These calculated values have been blurred a little, so none is exact

Q: What does approximate HSE06 give for La in place of one Hf atom paired with N substituting for O in monoclinic HfO2 (remark: La_Hf–N_O(+2) has rearranged away from the named sites; the host may rearrange around La_Hf–N_O(+2); La_Hf–N_O(+1) has rearranged away from the named sites; the host may rearrange around La_Hf–N_O(+1))?
A: The transition level above valence band (+2/+1) is 1.51 eV.

Task: estimate the approximate HSE06 result for a nearest-neighbor pair of a N interstitial and substitutional In on the Ga sublattice in wurtzite GaN.
Answer: position of the +1/0 level above the VBM 1.78 eV

Q: What does approximate HSE06 give for a nearest-neighbor pair of interstitial H and W replacing an In atom in InGaZnO4 [P2/m] (an ordered alloy) (remark: W_In–H_i(+4) may not be converged)?
A: The ε(+4/+3) referenced to the valence band edge is 2.02 eV.

Task: estimate the approximate HSE06 result for the Cl_Te-H_i complex in zinc-blende ZnTe.
Answer: transition level above valence band (+2/0) 0.39 eV

Task: estimate the approximate HSE06 result for a vacant aluminum site beside fluorine on the oxygen site in rhombohedral LaAlO3 [R-3c] (remark: the host may rearrange around F_O–v_Al(+1)).
Answer: transition level above valence band (+1/-2) 0.83 eV

Q: What does approximate HSE06 give for Zr at a site normally held by Al as a nearest neighbour of Ca at a site normally held by Al in wurtzite AlN (remark: at or just beyond a band edge in HSE06)?
A: The (-1/-2) level measured from the valence band maximum is 5.15 eV.